crystal, functional, remark, static dielectric constant
melt-quenched amorphous (ZrO2)0.596(Ta2O5)0.17(TiO2)0.234, ML-r²SCAN, a learned potential made the glass, 23.0